# Learned estimates of DFT results (not first-principles results)

Task: estimate the ML-r²SCAN result for GaPSiSn [P-1].
Answer: bulk modulus 71 GPa

Task: estimate the ML-r²SCAN result for Au6Cu2Ir4ScTi2 [I4/mmm].
Answer: bulk modulus 191 GPa

Task: estimate the ML-r²SCAN+rVV10 result for Cd(NH3)2Br2 [Cmm2].
Answer: bulk modulus 21.4 GPa

Task: estimate the ML-r²SCAN+rVV10 result for Br6Fr2RbTl [Fm-3m].
Answer: bulk modulus 17.4 GPa